Within ML-r2SCAN meta-GGA, Mg4In2Ga5 in P2/m is found to have a bulk modulus of 52 GPa.
Within ML-r2SCAN meta-GGA, GaZnRuNi in C2/m is found to have a bulk modulus of 193 GPa.
AuPt4Ag2Ni2 in C2/c was studied in ML-r2SCAN meta-GGA, where its bulk modulus equals 187 GPa.
Within ML-r2SCAN meta-GGA, Al2Zr6Hf in C2/m is found to have a bulk modulus of 101 GPa.
Within ML-r2SCAN meta-GGA, InNi2Si3 in Pn-3m is found to have a bulk modulus of 146 GPa.
Ra2TlZn2SN3 in P63mc was studied in ML-r2SCAN meta-GGA, where its bulk modulus equals 72 GPa.
Mn5InBi4 in P-31m was studied in ML-r²SCAN+rVV10, where its bulk modulus equals 50 GPa.
Within ML-DFT (PBEsol), Y6SbAsS2 in Pc is found to have a bulk modulus of 77 GPa.